Surrogate-model predictions

1. tetragonal HfSiO$_{4}$ (110) covered by monoclinic YTaO$_{4}$ (010): estimated r²SCAN+rVV10 work of separation 1.41 J/m²
2. Cmcm SrSn(001) on Cmcm HfGe2(021): estimated r²SCAN+rVV10 work of separation 1.24 J/m²
3. Al$_{3}$Sc (111)/NaTaO$_{3}$ (010) (orthorhombic perovskite structure): estimated r²SCAN+rVV10 (remark: this method failed a lab check: a work of adhesion's change between two substrates) work of separation 0.84 J/m²
4. P-31m Ta2N(11-2-1) on I4/mmm Bi2O2Te(112): estimated r²SCAN+rVV10 (remark: this method failed a lab check: work of separation) work of separation 2.18 J/m²
5. tetragonal NbRu (110) covered by orthorhombic TaB (001): estimated r²SCAN+rVV10 work of separation 5.68 J/m²
6. I4/mmm Tb2O2Te(103) on Pm-3m RbAu(110): estimated r²SCAN+rVV10 work of separation 0.63 J/m²
7. R-3m KErTe2(10-14) on R-3m KLaTe2(01-12): estimated r²SCAN+rVV10 work of separation 0.48 J/m²
8. F-43m NiMnSb(110) on Pm-3m BaSnO3(110): estimated r²SCAN+rVV10 (remark: this method failed a lab check: work of separation) work of separation 2.28 J/m²
9. hexagonal C (0001) covered by monoclinic MoO$_{2}$ (10$\bar{1}$): estimated r²SCAN+rVV10 work of separation 0.44 J/m²
10. Os (0001)/WSi$_{2}$ (110) (molybdenum disilicide structure): estimated r²SCAN+rVV10 (remark: this method has passed no lab check, and failed one on pairs that react) work of separation 4.88 J/m²
11. hexagonal K$_{3}$Bi (0001) covered by tetragonal MnF$_{2}$ (100): estimated r²SCAN+rVV10 work of separation 0.61 J/m²
12. rhombohedral CaPdF$_{6}$ (01$\bar{1}$2) covered by orthorhombic FeAs$_{2}$ (001): estimated r²SCAN+rVV10 work of separation 2.52 J/m²
13. monoclinic NbSe$_{3}$ (001) covered by cubic Nb$_{3}$Al$_{2}$C (110): estimated r²SCAN+rVV10 work of separation 2.18 J/m²
14. tetragonal CuAlTe$_{2}$ (110) covered by TiO$_{2}$ (101) (P4$_{2}$/mnm): estimated r²SCAN+rVV10 work of separation 0.62 J/m²
15. cubic ScB$_{12}$ (110) covered by hexagonal Ti$_{2}$AlC (0001): estimated r²SCAN+rVV10 work of separation 5.67 J/m²
16. Imma BaAg2(011) on P63/mmc Nb2AlC(0001): estimated r²SCAN+rVV10 work of separation 2.11 J/m²
17. Cmcm ScGe(111) on Pcca BiGaO3(001): estimated r²SCAN+rVV10 (remark: this method failed a lab check: work of separation) work of separation 1.3 J/m²
18. hexagonal YCuO$_{2}$ (10$\bar{1}$0) covered by rhombohedral Ti$_{8}$C$_{5}$ (01$\bar{1}$5): estimated r²SCAN+rVV10 (remark: this method failed a lab check: work of separation) work of separation 1.79 J/m²
19. F-43m BAs(111)B on I41/amd ScPO4(100): estimated r²SCAN+rVV10 work of separation 1.1 J/m²
20. monoclinic Zn$_{2}$V$_{2}$O$_{7}$ (110) covered by orthorhombic Zr$_{3}$AlN (021): estimated r²SCAN+rVV10 (remark: this method failed a lab check: work of separation) work of separation 3.26 J/m²
21. tetragonal AlInP$_{2}$ (100) [zincblende (110)] covered by cubic Ir (110): estimated r²SCAN+rVV10 (remark: this method failed a lab check: work of separation) work of separation 3.42 J/m²
22. tetragonal AgAlSe$_{2}$ (101) covered by tetragonal Ti$_{5}$Te$_{4}$ (100): estimated r²SCAN+rVV10 (remark: this method failed a lab check: work of separation) work of separation 0.32 J/m²
23. cubic CaF$_{2}$ (111) covered by trigonal TiTe$_{2}$ (0001): estimated r²SCAN+rVV10 (remark: this method failed a lab check: work of separation) work of separation 0.27 J/m²
24. Pmmn Cu3Al(001) on R-3c GaF3(01-12): estimated r²SCAN+rVV10 (remark: this method failed a lab check: work of separation) work of separation 0.63 J/m²